Calculated results with some random noise added

According to approximate hybrid DFT (HSE06), a defect pair of nitrogen on the oxygen site and nitrogen on the oxygen site in hafnon (hafnium silicate) has a binding energy (positive if they attract) (N_O(+1) + N_O(+1) → N_O–N_O(+2)) of 3.15 eV.
At the approximate hybrid DFT (HSE06) level, a defect pair of chlorine on the oxygen site and calcium on the aluminum site in α-aluminum oxide shows a binding energy (positive if they attract) (between neutral defects) of 8.39 eV.
According to approximate hybrid DFT (HSE06), a defect pair of titanium on the hafnium site and lutetium on the hafnium site in m-hafnia has a transition level above valence band (-2/-3) of 5.78 eV.
At the approximate hybrid DFT (HSE06) level, Al on Zr's site next to C on O's site in HfZrO4 in Pc (an ordered alloy) shows a binding energy (positive if they attract) (Al_Zr(-1) + C_O(-2) → Al_Zr–C_O(-3)) of -0.63 eV.
According to approximate hybrid DFT (HSE06), a defect pair of the hydrogen interstitial and phosphorus on the germanium site in zinc-blende Si₀.₅Ge₀.₅ (ordered alloy structure) has a binding energy (positive if they attract) (Fermi level at the conduction band's bottom) of 1.4 eV.
According to approximate DFT (r2SCAN), Fe migration by the vacancy mechanism in InP in F-43m (zinc-blende, on In's site, paired with a vacancy of In, charge -3, unpaired electrons: 5) has a migration barrier (in all three dimensions) of 1.1 eV.
According to approximate hybrid DFT (HSE06), O on Se's site next to a vacancy of W in 2H-WSe2 in P63/mmc has a binding energy (positive if they attract) (between neutral defects) of 0.69 eV.
At the approximate hybrid DFT (HSE06) level, C on Si's site next to Mg on Si's site in 4H-SiC in P63mc shows a binding energy (positive if they attract) (Fermi level at the valence band's top) of 0.27 eV.
According to approximate hybrid DFT (HSE06), Inᵢ migration in α-quartz germania in P3₁21 (triply positive) has a migration barrier (along [0 0 1]) of 0.12 eV.
According to approximate DFT (r2SCAN), Cl migration by the interstitial mechanism in GaAs in F-43m (zinc-blende, charge -1) has a migration barrier (in all three dimensions) of 0.81 eV.
At the approximate hybrid DFT (HSE06) level, a defect pair of an aluminum monovacancy and sulfur on the nitrogen site in aluminum nitride (remark: S_N–v_Al can rearrange into a lower defect; v_Al can rearrange into a lower defect) shows a binding energy (positive if they attract) (Fermi level at the valence band's top) of 1.21 eV.
According to approximate hybrid DFT (HSE06), diffusion of the Fe_B-V_B complex in zinc-blende boron nitride in F4̄3m (triply negative, unpaired electrons: 1) has a migration barrier (in all three dimensions) of 4.72 eV.
At the approximate hybrid DFT (HSE06) level, a defect pair of carbon on the silicon site and carbon on the silicon site in β-silicon nitride (remark: C_Si–C_Si(-4) may not be converged) shows a transition level above valence band (-2/-4) of 5.01 eV.
According to approximate hybrid DFT (HSE06), Sb on Sn's site next to Zn on Sn's site in rutile SnO2 in P42/mnm has a transition level above valence band (0/-1) of 0.97 eV.
At the approximate hybrid DFT (HSE06) level, a defect pair of silicon on the indium site and silicon on the indium site in cubic indium(III) oxide shows a binding energy (positive if they attract) (Fermi level at the host's own trapped hole's level) of 0.5 eV.
According to approximate hybrid DFT (HSE06), a defect pair of an oxygen monovacancy and aluminum on the gallium site in IGZO in P2/m (ordered alloy structure) has a binding energy (positive if they attract) (Al_Ga(0) + v_O(0) → Al_Ga–v_O(0)) of 0.46 eV.
At the approximate hybrid DFT (HSE06) level, a defect pair of a platinum substitutional and a gallium substitutional in silicon shows a binding energy (positive if they attract) (Fermi level at the valence band's top) of 1.05 eV.
At the approximate hybrid DFT (HSE06) level, a defect pair of titanium on the gallium site and aluminum on the gallium site in beta-gallium(III) oxide shows a binding energy (positive if they attract) (Al_Ga(0) + Ti_Ga(0) → Al_Ga–Ti_Ga(0)) of -0.16 eV.
At the approximate hybrid DFT (HSE06) level, a defect pair of the oxygen self-interstitial and aluminum on the yttrium site in cubic yttria in Ia3̄ shows a binding energy (positive if they attract) (Al_Y(0) + O_i(-2) → Al_Y–O_i(-2)) of 0.3 eV.
At the approximate hybrid DFT (HSE06) level, a defect pair of a tin substitutional and a magnesium substitutional in cubic diamond (carbon) shows a transition level above valence band (0/-1) of 4.72 eV.
According to approximate hybrid DFT (HSE06), a defect pair of fluorine on the oxygen site and boron on the magnesium site in magnesium oxide (remark: B_Mg–F_O can rearrange into a lower defect) has a binding energy (positive if they attract) (B_Mg(+1) + F_O(+1) → B_Mg–F_O(+2)) of 0.3 eV.
At the approximate hybrid DFT (HSE06) level, a defect pair of the hydrogen interstitial and a tin substitutional in germanium shows a binding energy (positive if they attract) (Fermi level at the valence band's top) of -0.29 eV.
According to approximate hybrid DFT (HSE06), Mg on Si's site next to interstitial Na in α-quartz SiO2 in P3221 (remark: the host may rearrange around Mg_Si–Na_i(+2); the host may rearrange around Mg_Si–Na_i(+1)) has a transition level above valence band (+2/+1) of 0.55 eV.
At the approximate hybrid DFT (HSE06) level, a defect pair of oxygen on the phosphorus site and magnesium on the gallium site in gallium phosphide shows a binding energy (positive if they attract) (between neutral defects) of 2.97 eV.
At the approximate hybrid DFT (HSE06) level, a defect pair of yttrium on the calcium site and oxygen on the fluorine site in α-calcium fluoride (remark: the host may rearrange around O_F–Y_Ca(-2)) shows a transition level above valence band (0/-2) of 9.33 eV.
According to approximate hybrid DFT (HSE06), a defect pair of niobium on the zirconium site and fluorine on the oxygen site in monoclinic zirconium dioxide in P2₁/c has a transition level above valence band (+2/+1) of 3.33 eV.
According to approximate hybrid DFT (HSE06), Arᵢ migration in bulk 2H-molybdenum disulphide in P6₃/mmc (net charge 0) (remark: r2SCAN's barrier changed by -0.35 eV from the smaller supercell to the larger, so it may not be converged in the cell's size) has a migration barrier (within the (0 0 1) plane) of 1.24 eV.
At the approximate DFT (r2SCAN) level, diffusion of the N_Se-V_Se complex in zinc selenide (singly positive) shows a migration barrier (in all three dimensions) of 2.58 eV.
According to approximate hybrid DFT (HSE06), a defect pair of sulfur on the oxygen site and nitrogen on the oxygen site in zinc oxide (remark: N_O–S_O can rearrange into a lower defect) has a binding energy (positive if they attract) (N_O(+1) + S_O(0) → N_O–S_O(+1)) of 0.57 eV.
According to approximate hybrid DFT (HSE06), a defect pair of the hydrogen interstitial and rhenium on the tungsten site in tungstenite (tungsten disulfide) in P6₃/mmc has a transition level above valence band (+2/0) of -0.09 eV.
At the approximate DFT (r2SCAN) level, Fᵢ migration in gallium antimonide (singly negative) shows a migration barrier (in all three dimensions) of 0.92 eV.